All results below come from a machine-learned surrogate that estimates what the named method would give; none is a calculation or measurement. Some random noise has been added.

Q: What is the ML-estimated HSE06 pair binding energy (energy of the isolated neutral defects minus that of the neutral pair) for a single C interstitial paired with one As atom in place of a host Ge atom at nearest-neighbour distance in germanium? A: 1.2 eV.
The ML-estimated HSE06 result for the sequential binding energy (energy with which the preformed neutral cluster holds one further neutral interstitial) of the Li interstitial bound to a monovacancy with four As substituted in its first shell in Ge is 1.5 eV.
With the ML-estimated HSE06 functional, the pairwise binding energy for the W interstitial immediately neighbouring the Nb interstitial in germanium (remark: all defects neutral) works out to 1.8 eV.
The ML-estimated HSE06 neutral-state binding energy for the vanadium interstitial and substitutional C on the Si site on neighbouring sites in SiGe (F-43m) is 0.8 eV.
With exchange and correlation described by ML-estimated HSE06, the cluster binding energy (isolated neutral vacancy and dopants minus the neutral cluster) for a vacancy with one Al and one P on neighbouring lattice sites in germanium is 2.43 eV.
ML-estimated HSE06 | Ru at an interstitial site adjacent to one In atom in place of a host Ge atom in SiGe, ordered as zinc blende (the real alloy is random) | binding energy (energy released when two neutral defects form a neutral pair) | about 1.3 eV
For the overall binding energy for a single Sb2Be2V defect in Ge (remark: all defects neutral), the ML-estimated HSE06 value is about 4.87 eV.
ML-estimated HSE06 puts the binding energy for a pair of adjacent defects in SiGe, ordered as zinc blende (the real alloy is random) comprising La on the Ge sublattice and the Pd_i defect (remark: all defects neutral) at 2.37 eV.
For the 1NN complex of interstitial Mo with Mg at a site normally held by Ge in Ge (Fd-3m), the ML-estimated HSE06 pair stabilization energy (energy saved by combining two neutral defects into a neutral complex) is 1.69 eV.
The ML-estimated HSE06 neutral-interstitial binding energy for the Hf_i defect attached to a complex of one vacancy and one Se on adjoining lattice sites in silicon is about 3.33 eV.
With exchange and correlation described by ML-estimated HSE06, the neutral-pair binding energy (positive when the pair is more stable than its separate neutral parts) for a defect pair in SiGe with Ni at an interstitial site next to the Li-on-Ge substitution is 3.58 eV.
